{"formula": "Al4HfCS6", "sg": "F-43m", "case": "(211) surface", "xc": "ML-r²SCAN", "ionization energy [eV]": 5.58}
{"formula": "(100) Sn8Sb14SeS surface", "sg": "Pa-3, cubic", "xc": "ML-r²SCAN+rVV10", "ionization energy [eV]": 4.62}
{"formula": "(001) GdAm3V4Cr4O24 surface", "sg": "P-1, triclinic", "xc": "ML-r²SCAN+U", "ionization energy [eV]": 6.10}
{"formula": "(001) CsRb3Li4Se4 surface", "sg": "P4/nmm, tetragonal", "xc": "ML-r²SCAN+rVV10", "ionization energy [eV]": 2.23}
{"formula": "(111) Li8Nb2O9 surface", "sg": "P-1, triclinic", "xc": "ML-r²SCAN+rVV10", "ionization energy [eV]": 5.42}
{"formula": "(011) Ti3Sn3O10 surface", "sg": "Pcca, orthorhombic", "xc": "ML-r²SCAN", "ionization energy [eV]": 5.81}
{"formula": "K2SrMoSO6F2", "sg": "I4/mmm", "case": "(110) surface", "xc": "ML-r²SCAN", "ionization energy [eV]": 5.29}
{"formula": "La3Ag3Te2Pd3O15", "sg": "P-1", "case": "(100) surface", "xc": "ML-r²SCAN", "ionization energy [eV]": 4.85}
{"formula": "(10-12) LaGdUO6 surface", "sg": "P-31c, trigonal", "xc": "ML-r²SCAN", "ionization energy [eV]": 5.93}
{"formula": "(110) BaFe2(P2O7)2 surface", "sg": "I-4, tetragonal", "xc": "ML-r²SCAN+U", "ionization energy [eV]": 7.24}
{"formula": "(11-22) barium metaphosphate surface", "sg": "P-31m, trigonal", "xc": "ML-r²SCAN", "ionization energy [eV]": 6.81}
{"formula": "(110) Ra2MnSi2O7 surface", "sg": "P-421m, tetragonal", "xc": "ML-r²SCAN", "ionization energy [eV]": 3.54}
{"formula": "(110) K2ZnSnTe4 surface", "sg": "I-42m, tetragonal", "xc": "ML-r²SCAN", "ionization energy [eV]": 3.42}
{"formula": "(100) Zn4MnSe5 surface", "sg": "I-4, tetragonal", "xc": "ML-r²SCAN", "ionization energy [eV]": 5.84}
{"formula": "O15N17", "sg": "P4/nmm", "case": "(001) surface", "xc": "ML-r²SCAN+rVV10", "ionization energy [eV]": 6.69}
{"formula": "hexaiodobenzene (C6I6)", "case": "(101) surface", "xc": "ML-r²SCAN+rVV10", "ionization energy [eV]": 5.76}